Surrogate-model predictions

iron(110) deposited on potassium magnesium fluoride (110) was studied in surrogate r²SCAN+rVV10 (remark: this method failed a lab check: a work of adhesion's change between two substrates), where its reversible work per unit area to separate the interface into two free surfaces equals 0.7 J/m².
Within surrogate r²SCAN+rVV10, R3̄ zinc hexafluorostannate (011̄2)/Cm ScAl₃N₄(010) [wurtzite (11-20)] is found to have a work per unit area to separate the interface into two free surfaces of 2.09 J/m².
Within surrogate r²SCAN+rVV10, Pm-3m ThRh3(111) on Fm-3m Ba2MgWO6(111) (remark: this method failed a lab check: work of separation) is found to have a work per unit area to separate the interface into two free surfaces of 2.15 J/m².
Within surrogate r²SCAN+rVV10, Pm3̄m ScRh₃(111)/Pm3̄m CuAu₃(111) is found to have a work per unit area to separate the interface into two free surfaces of 3.65 J/m².
cerium(001) deposited on BaO-terminated barium stannate (001) was studied in surrogate r²SCAN+rVV10 (remark: this method failed a lab check: a work of adhesion's change between two substrates), where its reversible work per unit area to separate the interface into two free surfaces equals 1.2 J/m².
Within surrogate r²SCAN+rVV10, P63mc CdBr2(0001) on R-3m RbYS2(0001) is found to have a work per unit area to separate the interface into two free surfaces of 0.23 J/m².
Within surrogate r²SCAN+rVV10, R-3m PdCoO2(0001) on P63/mmc BN(0001) (remark: this method failed a lab check: work of separation) is found to have a work per unit area to separate the interface into two free surfaces of 1.34 J/m².
Fm3̄m thallium hexachloroplatinate (110)/F4̄3m Li₂AgSb(100) was studied in surrogate r²SCAN+rVV10, where its work per unit area to separate the interface into two free surfaces equals 1.14 J/m².
Fd3̄m LaPt₂(110)/F4̄3m cadmium telluride (110) was studied in surrogate r²SCAN+rVV10 (remark: this method failed a lab check: work of separation), where its work per unit area to separate the interface into two free surfaces equals 1.25 J/m².
Within surrogate r²SCAN+rVV10, Fm-3m TaN(100) on F-43m HfPdSn(100) (remark: this method failed a lab check: work of separation) is found to have a work per unit area to separate the interface into two free surfaces of 2.05 J/m².
C2/m CoGe(001) on Fm-3m Al(100) was studied in surrogate r²SCAN+rVV10, where its work per unit area to separate the interface into two free surfaces equals 3.53 J/m².
I4/mcm Ta₂Ni(110)/P2/c yttrium tantalate (010) was studied in surrogate r²SCAN+rVV10 (remark: this method failed a lab check: work of separation), where its work per unit area to separate the interface into two free surfaces equals 2.17 J/m².
P2/c scandium niobate (110)/Fd3̄m carbon(100) was studied in surrogate r²SCAN+rVV10, where its work per unit area to separate the interface into two free surfaces equals 1.09 J/m².
Within surrogate r²SCAN+rVV10, I4/mcm Nb5Ge3(110) on Pm-3m FeNi3(111) is found to have a work per unit area to separate the interface into two free surfaces of 4 J/m².
P2₁3 iron monosilicide (110)/Pnma thorium diselenide (101) was studied in surrogate r²SCAN+rVV10, where its work per unit area to separate the interface into two free surfaces equals 1.15 J/m².
Pm-3m LaPb3(110) on Pm-3n V3Ge(100) was studied in surrogate r²SCAN+rVV10, where its work per unit area to separate the interface into two free surfaces equals 2.28 J/m².
P3̄1c Ti₆O(0001)/P6₃/mmc ruthenium(0001) was studied in surrogate r²SCAN+rVV10, where its work per unit area to separate the interface into two free surfaces equals 5.83 J/m².
Pm-3m LaZn(110) on P21/m HfS3(001) was studied in surrogate r²SCAN+rVV10 (remark: this method failed a lab check: work of separation), where its work per unit area to separate the interface into two free surfaces equals 2.04 J/m².
Within surrogate r²SCAN+rVV10, Pnma Ru₂Si(010)/Pm3̄m potassium auride oxide (110) (remark: this method failed a lab check: work of separation) is found to have a work per unit area to separate the interface into two free surfaces of 0.71 J/m².
I4/mmm Cs₂HgO₂(110)/P4₂/nmc mercuric iodide (001) was studied in surrogate r²SCAN+rVV10, where its work per unit area to separate the interface into two free surfaces equals 0.25 J/m².
Within surrogate r²SCAN+rVV10, P6₃mc zinc oxide (112̄0)/I4̄ zinc gallium selenide (100) is found to have a work per unit area to separate the interface into two free surfaces of 0.42 J/m².
Fd3̄m ZrMo₂(110)/P3̄m1 tantalum hemicarbide (0001) was studied in surrogate r²SCAN+rVV10, where its work per unit area to separate the interface into two free surfaces equals 4.67 J/m².
Within surrogate r²SCAN+rVV10, Pm3̄m HfRu(110)/R3̄m strontium cyanamide (011̄2) (remark: this method failed a lab check: work of separation) is found to have a work per unit area to separate the interface into two free surfaces of 1.19 J/m².
Pm3̄m ScPt(110)/Pnma yttrium scandate (001) was studied in surrogate r²SCAN+rVV10 (remark: this method failed a lab check: work of separation), where its work per unit area to separate the interface into two free surfaces equals 2.26 J/m².
Within surrogate r²SCAN+rVV10, Fm3̄m holmium monosulfide (100)/I4/m Zr₅Te₄(110) is found to have a work per unit area to separate the interface into two free surfaces of 1.05 J/m².
Within surrogate r²SCAN+rVV10, Fm-3m NbN(100) on P4/mmm MnPt(001) is found to have a work per unit area to separate the interface into two free surfaces of 2.75 J/m².
P2₁/m Nb₂Se₃(101̄)/P4₂/n Nb₃Si(100) was studied in surrogate r²SCAN+rVV10, where its work per unit area to separate the interface into two free surfaces equals 1.86 J/m².
Within surrogate r²SCAN+rVV10, C2/c zirconium molybdate (201̄)/P3̄m1 hafnium diselenide (0001) is found to have a work per unit area to separate the interface into two free surfaces of 0.2 J/m².
Within surrogate r²SCAN+rVV10, Fm-3m Co(110) on C2/c SrAl4O7(110) (remark: this method failed a lab check: work of separation) is found to have a work per unit area to separate the interface into two free surfaces of 1.31 J/m².
R3̄m Bi₄Se₃(0001)/P6/mmm NbAu₂(112̄0) was studied in surrogate r²SCAN+rVV10, where its work per unit area to separate the interface into two free surfaces equals 1.35 J/m².
Within surrogate r²SCAN+rVV10, I4/mcm Mo5Ge3(100) on I4/m Nb4N5(100) is found to have a work per unit area to separate the interface into two free surfaces of 2.02 J/m².
Fm-3m SrO(100) on P-1 HfZrO4(001) [baddeleyite (001)] was studied in surrogate r²SCAN+rVV10, where its work per unit area to separate the interface into two free surfaces equals 1.59 J/m².